Estimates, from a fitted model

# ML-estimated volume per atom [Å³]; ML-estimated formation enthalpy [eV/atom]
GeH₁₀C₅ = 10.20 -0.05
Bi2GeMoO8 = 13.72 -1.69
Sr13Gd8Zn4Pt4O37 = 13.84 -2.79
Ga₆Mn₂N₃ = 13.43 -0.36
SrKF₃ = 18.83 -3.69
Os₀.₉₂Ru₀.₀₈ = 13.97 -0.03
As2Cs4Se7Zn2 = 34.1 -0.93
Al₆YO₁₂ = 9.44 -3.47
Yb₁.₉₂Nd₀.₀₈PbAu₂ = 24.0 -0.74
B₁₀H₁₅IN₅O₂ = 10.62 -0.63
V₄As₄PbO₁₉ = 12.56 -1.90
TbCs₃As₂S₈ = 31.0 -1.11
Nd2Co2Si0.2Ge0.8C = 18.00 -0.53
FeBa₂SbO₆ = 13.40 -2.45
EuKSF = 23.3 -2.76
Ga₂Ti₂Ca₅S₁₂ = 21.3 -1.76
P₂H₂IrAuCO₈ = 13.29 -1.49
Y0.9Er0.1 = 32.8 -0.09
AsH9AlC3I3 = 17.43 -0.25
LuBe13 (Fm-3c) = 9.38 -0.17
Ge2Sb2S2Se3 = 24.8 -0.31
potassium tetrabromoaluminate (KAlBr₄) = 34.7 -1.67
DyGe0.4In0.6Ag2 = 20.4 -0.45
Co2Sn3 = 18.02 -0.10